Crystal; Space group; Theory; Longitudinal speed of sound [km/s]
LaAs₂Cu₂; I4/mmm, no. 139; ML-DFT-r2SCAN; 4.18
Co₆FeB; Cmmm, no. 65; ML-DFT-r2SCAN; 6.08
Tm₁₂Fe₃In₂; I4/mmm, no. 139; ML-DFT-r2SCAN; 3.23
Hf₂Ni₉Ge; P4/mmm, no. 123; ML-DFT-r2SCAN; 5.52
GePtCu; P6̄m2, no. 187; ML-DFT-r2SCAN; 4.06
VRuCrIr; Pmmm, no. 47; ML-DFT-r2SCAN; 5.89
Zr₂NiGe₃; Fmmm, no. 69; ML-DFT-r2SCAN; 5.58
La₂CoSe; Cmcm, no. 63; ML-r²SCAN+rVV10; 3.96
La₂PdAg₂; Amm2, no. 38; ML-DFT-r2SCAN; 3.30
TcPtAgAl; F4̄3m, no. 216; ML-DFT-r2SCAN; 4.64
Sr₃AlP₃; Cmce, no. 64; ML-r²SCAN+rVV10; 5.10
Ni₅MnS₈; F4̄3m, no. 216; ML-DFT-r2SCAN; 5.66
La₂N; P3̄1m, no. 162; ML-DFT-r2SCAN; 3.49
LaY3Pt2; Cmcm; ML-DFT-r2SCAN; 3.34
La3Li2; P42/mnm; ML-DFT-r2SCAN; 2.92
Y₆AlGa₄Mo₂Pd₂; P4mm, no. 99; ML-DFT-r2SCAN; 4.64
ScAl₃Si; I4mm, no. 107; ML-DFT-r2SCAN; 6.99
Mg₄Ag₅Pd₅; P3, no. 143; ML-DFT-r2SCAN; 4.27
LuHf₃ZnAg₅Pd₁₆; P4/nmm, no. 129; ML-DFT-r2SCAN; 4.43
Ta₆Nb₅Ru; Immm, no. 71; ML-DFT-r2SCAN; 4.61
Cr₃CoB₂; Fmm2, no. 42; ML-DFT-r2SCAN; 8.40
CsAs₂Eu₄; P1̄, no. 2; ML-r²SCAN+rVV10; 2.55
BaIn₂Se₂S₂; P1, no. 1; ML-r²SCAN+rVV10; 3.41
ZnSnF₄; P1̄, no. 2; ML-r²SCAN+rVV10; 3.80
SrDySb6Ir2; I4/mmm; ML-DFT-r2SCAN; 3.77
CaNbIrO₆; P3̄1c, no. 163; ML-DFT-r2SCAN; 5.44
Cr₂O₂(TeO₃); P1̄, no. 2; ML-DFT-r2SCAN; 5.21
SrBaZn₂F₈; I4̄, no. 82; ML-DFT-r2SCAN; 4.25
Zr₃B₇Os₂Ru₂; I4/mmm, no. 139; ML-DFT-r2SCAN; 7.00
Zn3Ga2Te6; R3; ML-r²SCAN+rVV10; 3.50
Pd₇Zr₂Au₂; Imm2, no. 44; ML-DFT-r2SCAN; 4.49
NaCoTaO₄; Pbcn, no. 60; ML-r²SCAN+U; 5.29